compound & space group & method & remark & result \\
\hline
CsAgThTe$_{3}$ & Cmcm, No. 63 & ML-r²SCAN+rVV10 & - & hole eff. mass 0.71 mₑ \\
amorphous 87Ta$_{2}$O$_{5}$·13Nb$_{2}$O$_{5}$ & - & ML-r²SCAN+rVV10 & a learned potential made the glass & formation energy relative to the pure elements -3.01 eV atom⁻¹ \\